Surrogate-model predictions

ML-predicted r2SCAN+rVV10 predicts that Ti(0001) on TiO2(110) (brookite structure) (remark: this method failed a lab check: a work of adhesion's change between two substrates) has a work of separation W_sep of 3.64 J m-2. ML-predicted r2SCAN+rVV10 gives Fd-3m LiGa(111) on Pm-3m RuAl(111) a work of separation W_sep of 3.75 J m-2.